Estimates for ideal, clean interfaces

| formula | theory | remark | result |
|---|---|---|---|
| cubic Fe(111) on top of tetragonal SrGa4(101) | estimated r²SCAN+rVV10 | - | interface separation energy 3 J/m^2 |
| cubic ZrRu(111) on top of B1 LiF(100) | estimated r²SCAN+rVV10 | this method failed a lab check: work of separation | interface separation energy 0.6 J/m^2 |
| MAX-phase Ti2GaN(0001) on top of body-centered cubic Li(111) | estimated r²SCAN+rVV10 | - | interface separation energy 2.2 J/m^2 |
| P42/mnm IrO2(101) on Fm-3m Ir(100) | estimated r²SCAN+rVV10 | - | interface separation energy 3.5 J/m^2 |
| CuAu(101) deposited on zircon-structured HfSiO4(100) | estimated r²SCAN+rVV10 | this method failed a lab check: a work of adhesion's change between two substrates | work of interfacial separation per unit area 0.7 J/m^2 |
| P63/mmc Mg(0001) on Fm-3m Pt(100) | estimated r²SCAN+rVV10 | - | interface separation energy 4.5 J/m^2 |
| AlB2-type ThNi2(0001) on top of orthorhombic NbB(111) | estimated r²SCAN+rVV10 | - | interface separation energy 4.8 J/m^2 |
| hexagonal NiSb(10-10) on top of rhombohedral TiNb3O6(10-11) | estimated r²SCAN+rVV10 | this method failed a lab check: work of separation | interface separation energy 0.6 J/m^2 |
| cubic YP(100) on top of cubic NiAl(110) | estimated r²SCAN+rVV10 | - | interface separation energy 1.5 J/m^2 |
| tetragonal ZrAl3(001) on top of cubic GaN(100) | estimated r²SCAN+rVV10 | this method failed a lab check: work of separation | interface separation energy 4.1 J/m^2 |
| cubic Pd16S7(110) on top of cubic antiperovskite Ca3PN(110) | estimated r²SCAN+rVV10 | this method failed a lab check: work of separation | interface separation energy 2.3 J/m^2 |
| P2/c GdTaO4(010) on Fm-3m CdF2(110) | estimated r²SCAN+rVV10 | - | interface separation energy 1.2 J/m^2 |
| I-42m Cu2CdSnS4(001) on Pnma BaI2(100) | estimated r²SCAN+rVV10 | - | interface separation energy 0.3 J/m^2 |
| hexagonal Ti2GaC(0001) on top of tetragonal Ga2Te5(100) | estimated r²SCAN+rVV10 | this method failed a lab check: work of separation | interface separation energy 2.8 J/m^2 |
| cubic CdTe(110) on top of tetragonal ZnF2(100) | estimated r²SCAN+rVV10 | - | interface separation energy 0.5 J/m^2 |
| tetragonal MoO2(100) on top of hexagonal Ru7B3(0001) | estimated r²SCAN+rVV10 | - | interface separation energy 2.4 J/m^2 |
| orthorhombic Fe3Al2Si4(001) on top of wurtzite-stannite Cu2MgSiS4(010) | estimated r²SCAN+rVV10 | this method failed a lab check: work of separation | interface separation energy 1.6 J/m^2 |
| tetragonal AlGaAs2(100) [zincblende (110)] on top of tetragonal BiOCl(001) | estimated r²SCAN+rVV10 | - | interface separation energy 0.3 J/m^2 |
| rhombohedral Ba3Nb2O8(0001) on top of rhombohedral B6As(01-12) | estimated r²SCAN+rVV10 | - | interface separation energy 0.4 J/m^2 |
| cubic YSb(100) on top of cubic CuI(110) | estimated r²SCAN+rVV10 | this method failed a lab check: work of separation | interface separation energy 0.4 J/m^2 |
| tetragonal Sn(100) on top of B2 TmTl(100) | estimated r²SCAN+rVV10 | - | interface separation energy 2.3 J/m^2 |
| tetragonal SrGa4(112) on top of hexagonal Mg(10-10) | estimated r²SCAN+rVV10 | - | interface separation energy 1.3 J/m^2 |
| tetragonal HfSiS(001) on top of cubic TiW(100) [bcc (100)] | estimated r²SCAN+rVV10 | - | interface separation energy 2.1 J/m^2 |
| Pd(001) deposited on calcite-structured CaCO3(10−14) | estimated r²SCAN+rVV10 | this method failed a lab check: a work of adhesion's change between two substrates | work of interfacial separation per unit area 0.8 J/m^2 |